A fitted model's guesses for known or invented materials (not first-principles results):

non-crystalline B-Sr-Y-Al-O (cation ratio B:Sr:Y:Al = 29:27:23:21)
functional: ML-r²SCAN+rVV10
remark: a learned potential made the glass
per-atom formation energy: -3.25 eV atom⁻¹